Machine-learning estimates, not calculations

Crystal & Theory & Remark & W$_{sep}$ [J/m2] \\
\hline
La(001) deposited on Ta-ended Ta$_2$N(10$\bar{1}$1) & ML-predicted r2SCAN+rVV10 & this method has passed no lab check, and failed one on pairs that react & 3.22 \\
tetragonal W$_2$B(101)/monoclinic Bi$_2$O$_3$(010) stack & ML-predicted r2SCAN+rVV10 & this method failed a lab check: work of separation & 1.59 \\
tetragonal Zr$_2$Ni(101)/hexagonal Ti(10$\bar{1}$1) stack & ML-predicted r2SCAN+rVV10 & - & 3.78 \\
Pm-3m HfRu(100) on C2/c Cu6Sn5(001) & ML-predicted r2SCAN+rVV10 & - & 3.73 \\
monoclinic Bi$_2$O$_3$(10$\bar{1}$)/cubic YN(100) stack & ML-predicted r2SCAN+rVV10 & - & 0.56 \\
fluorite-type PrH$_2$(110)/orthorhombic CoB(210) stack & ML-predicted r2SCAN+rVV10 & - & 2.3 \\
hexagonal AlN(11$\bar{2}$0)/perovskite YScO$_3$(110) stack & ML-predicted r2SCAN+rVV10 & - & 2.69 \\
Fm-3m Pd(111) on P63/mmc Cr2AlC(0001) & ML-predicted r2SCAN+rVV10 & - & 6.05 \\
C2/m As2Te3(001) on Immm Sr2PdO3(001) & ML-predicted r2SCAN+rVV10 & - & 0.41 \\
α-W(100)/Td-TaIrTe$_4$(001) stack & ML-predicted r2SCAN+rVV10 & - & 1.88 \\
hcp Os(0001)/orthorhombic TiSi(210) stack & ML-predicted r2SCAN+rVV10 & - & 4.59 \\
tetragonal Ta$_2$Se(001)/body-centered tetragonal In(001) stack & ML-predicted r2SCAN+rVV10 & - & 0.56 \\
rhombohedral Ni$_3$Se$_2$(10$\bar{1}$1)/TiO$_2$(112) [I4$_1$/amd] stack & ML-predicted r2SCAN+rVV10 & this method failed a lab check: work of separation & 0.4 \\
monoclinic CuAl(001)/tetragonal BaHfN$_2$(001) stack & ML-predicted r2SCAN+rVV10 & this method failed a lab check: work of separation & 1.28 \\
I4/mcm Mo5Ge3(110) on P3121 GeO2(10-11) & ML-predicted r2SCAN+rVV10 & this method failed a lab check: work of separation & 2.43 \\
L10 NbIr(110)/orthorhombic CuSbS$_2$(001) stack & ML-predicted r2SCAN+rVV10 & this method failed a lab check: work of separation & 2.81 \\
cubic PdCu$_3$(110)/tetragonal Co$_2$B(110) stack & ML-predicted r2SCAN+rVV10 & - & 4.06 \\
ZrSi2-type HfGe$_2$(010)/rhombohedral CaGa$_2$As$_2$(10$\bar{1}$4) stack & ML-predicted r2SCAN+rVV10 & this method failed a lab check: work of separation & 1.29 \\
fcc Co(100)/monoclinic MgWO$_4$(110) stack & ML-predicted r2SCAN+rVV10 & this method failed a lab check: work of separation & 1.01 \\
cubic CoAl(100)/L10 MnPt(101) stack & ML-predicted r2SCAN+rVV10 & - & 4.69 \\
Bi(0001) deposited on Ta$_2$B(101) & ML-predicted r2SCAN+rVV10 & this method has passed no lab check, and failed one on pairs that react & 2.01 \\
CsCl-type TbZn(110)/cubic ZnGa$_2$O$_4$(100) stack & ML-predicted r2SCAN+rVV10 & this method failed a lab check: work of separation & 3.25 \\
CsCl-type NdCd(100)/cubic PbTe(110) stack & ML-predicted r2SCAN+rVV10 & this method failed a lab check: work of separation & 1.78 \\
Fm-3m VN(100) on Fm-3m CrN(100) & ML-predicted r2SCAN+rVV10 & this method failed a lab check: work of separation & 3.86 \\